Estimates for ideal, clean interfaces

| compound | theory | remark | work of separation [J/m²] |
|---|---|---|---|
| Pd3S (001) [Cmcm]/La2SiO5 (100) [P21/c] | estimated r²SCAN+rVV10 | this method failed a lab check: work of separation | 1.1 |
| Fm-3m ScSe(100) on R-3 Pd20Te7(11-20) | estimated r²SCAN+rVV10 | - | 1.9 |
| Fm-3m Al(111) on P4/nmm PbClF(001) | estimated r²SCAN+rVV10 | this method failed a lab check: work of separation | 0.3 |
| I41/amd TiO2(112) on Cm InGa3N4(010) [wurtzite (11-20)] | estimated r²SCAN+rVV10 | - | 2 |
| NbGa3 (101) [I4/mmm]/RbYS2 (0001) [R-3m] | estimated r²SCAN+rVV10 | this method failed a lab check: work of separation | 0.3 |
| Fm-3m CaO(100) on R-3m KPrTe2(0001) | estimated r²SCAN+rVV10 | - | 0.3 |
| Zn (0001) [P63/mmc]/AgAlSe2 (101) [I-42d] | estimated r²SCAN+rVV10 | this method failed a lab check: work of separation | 0.7 |
| Fm-3m Pd(110) on R-3m RbYS2(0001) | estimated r²SCAN+rVV10 | this method failed a lab check: work of separation | 0.4 |
| CoSn (0001) [P6/mmm]/HfPdSn (110) [F-43m] | estimated r²SCAN+rVV10 | this method failed a lab check: work of separation | 3.4 |
| NiSb (10-10) [P63/mmc]/Gd2BiO2 (001) [I4/mmm] | estimated r²SCAN+rVV10 | - | 2.2 |
| NiAl(110) on Al-ended V2AlC(0001) (211 MAX structure) | estimated r²SCAN+rVV10 | this method has passed no lab check, and failed one on pairs that react | 3.1 |
| Fm-3m NiSi2(111) on Pnma ThS2(001) | estimated r²SCAN+rVV10 | this method failed a lab check: work of separation | 1 |